Predictions of a model fitted to DFT for materials that may not exist:

Within ML-r2SCAN+U, Ba2NdCrO6 (P-4) is found to have a separation of the two highest valence bands in the VBM spin channel of 0.461 eV.

Within ML-r2SCAN+U, Ta4MoWO12 (P6322) is found to have a separation of the two highest valence bands in the VBM spin channel of 0.030 eV.

Within ML-DFT (r2SCAN), GdW2BiO9 (C2/c) is found to have a separation of the two highest valence bands in the VBM spin channel of 0.022 eV.

Cr3Sb(AsO4)6 (P1) was studied in ML-r2SCAN+U, where its separation of the two highest valence bands in the VBM spin channel equals 0.014 eV.

Within ML-r2SCAN+rVV10, Gd2PuO2Cl4 (No. 12) is found to have a separation of the two highest valence bands in the VBM spin channel of 0.255 eV.

Mg2TaCoH10Ir (No. 186) was studied in ML-DFT (r2SCAN), where its separation of the two highest valence bands in the VBM spin channel equals 0.039 eV.

Ca2Zn3CuAg2F14 (P21/c) was studied in ML-DFT (r2SCAN), where its separation of the two highest valence bands in the VBM spin channel equals 0.004 eV.

RbAgPuCl5 (No. 15) was studied in ML-r2SCAN+U+rVV10, where its separation of the two highest valence bands in the VBM spin channel equals 0.012 eV.